ML-r²SCAN+rVV10 gives melt-quenched amorphous 53.6ZnO-19In$_2$O$_3$-27.4WO$_3$ (mol%) (remark: a learned potential made the glass) a modulus of elasticity in tension of 79 GPa.
ML-DFT (r2SCAN) gives a-Fe$_{70}$P$_{12}$C$_{11}$Nb$_7$ (remark: a learned potential made the glass; the modulus is about 15% above a fully relaxed glass's) a modulus of elasticity in tension of 155 GPa.
ML-r²SCAN+rVV10 gives amorphous Bi90Y10 oxynitride with 25% N (remark: a learned potential made the glass) a modulus of elasticity in tension of 46.6 GPa.
ML-r²SCAN+rVV10 predicts that amorphous C73Si16H11 at 1.963 g/cm³ (remark: a learned potential made the glass) has a modulus of elasticity in tension of 144 GPa.
ML-r²SCAN+rVV10 predicts that melt-quenched amorphous Al$_{25}$Sb$_{11}$Te$_{64}$ (remark: a learned potential made the glass) has a modulus of elasticity in tension of 23.5 GPa.
ML-r²SCAN+rVV10 predicts that amorphous Si53B23Al12Co12 oxide (remark: a learned potential made the glass) has a modulus of elasticity in tension of 57 GPa.
ML-r²SCAN+rVV10 predicts that melt-quenched amorphous C$_{87}$N$_5$Si$_8$ (3.523 g/cc) (remark: a learned potential made the glass) has a modulus of elasticity in tension of 683 GPa.
ML-r²SCAN+rVV10 gives amorphous In46Zn35Al15Ga4 oxide (remark: a learned potential made the glass) a modulus of elasticity in tension of 105 GPa.
ML-r²SCAN+rVV10 predicts that melt-quenched amorphous 49ZrO$_2$-30TiO$_2$-21WO$_3$ (mol%) (remark: a learned potential made the glass) has a modulus of elasticity in tension of 101 GPa.
ML-r²SCAN+rVV10 gives melt-quenched amorphous 54HfO$_2$-23ZrO$_2$-23SiO$_2$ (mol%) (remark: a learned potential made the glass) a modulus of elasticity in tension of 123 GPa.
ML-r²SCAN+rVV10 gives melt-quenched amorphous 35.3La$_2$O$_3$-52.9SnO$_2$-11.8In$_2$O$_3$ (mol%) (remark: a learned potential made the glass) a modulus of elasticity in tension of 94 GPa.
ML-r²SCAN+rVV10 predicts that melt-quenched amorphous 68.5SiO$_2$-12.4B$_2$O$_3$-13.5ZnO-5.6CaO (mol%) (remark: a learned potential made the glass) has a modulus of elasticity in tension of 52.5 GPa.